{"compound": "AgRhF7", "space_group": "Pnma", "method": "ML-r²SCAN shifted to the HSE06 gap", "predicted onset above band gap [eV]": 0.043}
{"compound": "CaMgNb2V2O12", "space_group": "#2", "method": "ML-r²SCAN shifted to the HSE06 gap", "predicted onset above band gap [eV]": 0.097}
{"compound": "RaThV2O8", "space_group": "#164", "method": "ML-r²SCAN shifted to the HSE06 gap", "predicted onset above band gap [eV]": 0.155}
{"compound": "Li5CoF8", "space_group": "#65", "method": "ML-r²SCAN+U shifted to the HSE06 gap", "predicted onset above band gap [eV]": 0.269}
{"compound": "BaCaCl4F16", "space_group": "#82", "method": "ML-r²SCAN+rVV10 shifted to the HSE06 gap", "predicted onset above band gap [eV]": 0.125}
{"compound": "CaSn4Te5", "space_group": "#139", "method": "ML-r²SCAN shifted to the HSE06 gap", "predicted onset above band gap [eV]": 0.070}
{"compound": "CaHf4N6", "space_group": "Cmcm", "method": "ML-r²SCAN shifted to the HSE06 gap", "predicted onset above band gap [eV]": 0.234}
{"compound": "RbNaLiBr3", "space_group": "#11", "method": "ML-r²SCAN+rVV10 shifted to the HSE06 gap", "predicted onset above band gap [eV]": 0.072}
{"compound": "Cu2Ta8O21", "space_group": "#12", "method": "ML-r²SCAN shifted to the HSE06 gap", "predicted onset above band gap [eV]": 0.253}
{"compound": "K3Bi", "space_group": "Fm-3m", "method": "ML-r²SCAN shifted to the HSE06 gap + SOC", "predicted onset above band gap [eV]": 0.147}
{"compound": "K2TeOCl5", "space_group": "#62", "method": "ML-r²SCAN+rVV10 shifted to the HSE06 gap", "predicted onset above band gap [eV]": 0.075}
{"compound": "TlInO3", "space_group": "#148", "method": "ML-r²SCAN shifted to the HSE06 gap", "predicted onset above band gap [eV]": 0.444}
{"compound": "Sn4Ge8Te6Se3S3", "space_group": "#63", "method": "ML-r²SCAN+rVV10 shifted to the HSE06 gap", "predicted onset above band gap [eV]": 0.266}
{"compound": "KCd(SCN)3", "space_group": "#14", "method": "ML-r²SCAN shifted to the HSE06 gap", "predicted onset above band gap [eV]": 0.117}
{"compound": "Ba2Ti13O22", "space_group": "#159", "method": "ML-r²SCAN+U+rVV10 shifted to the HSE06 gap", "predicted onset above band gap [eV]": 0.104}
{"compound": "RbSeF5", "space_group": "#62", "method": "ML-r²SCAN+rVV10 shifted to the HSE06 gap", "predicted onset above band gap [eV]": 0.094}
{"compound": "BaIn2Te4", "space_group": "I422", "method": "ML-r²SCAN+rVV10 shifted to the HSE06 gap", "predicted onset above band gap [eV]": 0.941}
{"compound": "ZnYF5", "space_group": "#6", "method": "ML-r²SCAN shifted to the HSE06 gap + SOC", "predicted onset above band gap [eV]": 0.758}
{"compound": "Na2AmMg2Pa2As2O15", "space_group": "#62", "method": "ML-r²SCAN shifted to the HSE06 gap", "predicted onset above band gap [eV]": 0.081}
{"compound": "ZrSi2S6", "space_group": "#5", "method": "ML-r²SCAN+rVV10 shifted to the HSE06 gap", "predicted onset above band gap [eV]": 0.196}
{"compound": "Ba2Ac2Al4O11", "space_group": "#29", "method": "ML-r²SCAN shifted to the HSE06 gap", "predicted onset above band gap [eV]": 0.502}
{"compound": "Na2YSnCl8", "space_group": "#2", "method": "ML-r²SCAN+rVV10 shifted to the HSE06 gap", "predicted onset above band gap [eV]": 0.180}
{"compound": "Ca2PtHfO6", "space_group": "R-3m", "method": "ML-r²SCAN shifted to the HSE06 gap", "predicted onset above band gap [eV]": 0.283}
{"compound": "HgGa2Cl8", "space_group": "C2/m", "method": "ML-r²SCAN+rVV10 shifted to the HSE06 gap", "predicted onset above band gap [eV]": 0.205}
{"compound": "ZrGe7SeS7O8", "space_group": "#14", "method": "ML-r²SCAN+rVV10 shifted to the HSE06 gap", "predicted onset above band gap [eV]": 0.173}
{"compound": "KNa4V3O10", "space_group": "Cc", "method": "ML-r²SCAN shifted to the HSE06 gap", "predicted onset above band gap [eV]": 0.033}
{"compound": "C5HBrClB3S", "space_group": "#14", "method": "ML-r²SCAN+rVV10 shifted to the HSE06 gap", "predicted onset above band gap [eV]": 0.147}
{"compound": "Rb3LiCr2O8", "space_group": "P-3m1", "method": "ML-r²SCAN shifted to the HSE06 gap", "predicted onset above band gap [eV]": 0.052}
{"compound": "Hf2Ta2Al3SbPt4", "space_group": "#4", "method": "ML-r²SCAN shifted to the HSE06 gap", "predicted onset above band gap [eV]": 0.314}
{"compound": "CrSn2V3(SbO4)6", "space_group": "#1", "method": "ML-r²SCAN+U shifted to the HSE06 gap", "predicted onset above band gap [eV]": 0.125}
{"compound": "Na3Sc2UVSeS7", "space_group": "#2", "method": "ML-r²SCAN+rVV10 shifted to the HSE06 gap", "predicted onset above band gap [eV]": 0.071}
{"compound": "Sr2UP3", "space_group": "#12", "method": "ML-r²SCAN+rVV10 shifted to the HSE06 gap", "predicted onset above band gap [eV]": 0.096}